Estimates, from a fitted model

Columns: ML-estimated formation enthalpy [eV/at.]; ML-estimated volume per atom [Å³/atom]; ML-estimated total thermal conductivity [W/(m K)]; ML-estimated hardness [HV]
HoTe6: -0.52 33.1 13.7 120
Yb3Al11: -0.31 19.63 29.2 316
Na3Re3H2O13: -1.7 14.01 1.60 230
Tb3Ga: -0.43 26.9 6.3 190
Na2ZrI2Cl4: -1.8 30.9 0.82 86
TaC3: -0.09 9.54 34.0 3156
LiMgI3: -1.3 31.3 0.71 82
Cs0.67Rb0.33SnI3: -1.0 44.5 0.293 48.6
Cu2Ge6As3P4: -0.09 20.3 4.29 603
CsS4Re: -0.72 29.5 1.48 129
HoB2N3: -1.4 10.14 7.5 1556
BaBr3: -2.0 32.4 0.66 62
CuSb: -0.03 19.56 36.8 252
LiScF4: -3.9 11.19 5.3 280
Fe2PHO5: -1.9 10.75 2.89 515
Ba4Sn3Ge5: -0.59 30.5 4.56 264
Co6Ge5: -0.20 12.88 8.1 742
Cu2SnO3: -1.1 12.92 4.18 456
Pm-3m GdMo: 0.05 22.6 15.5 209
Li3BF6: -3.2 10.28 2.10 223
MnS2O6F2: -1.8 13.79 1.90 208
SbBr5: -0.47 36.6 0.79 56
Cs2W7O22: -2.2 14.46 2.88 612
I4/mmm HfFe3: -0.20 13.70 18.5 697